Output of a DFT surrogate for known or invented materials.

Mg₂N₃V (P-1)
functional: ML-r2SCAN
net magnetization: 0.000 μB per atom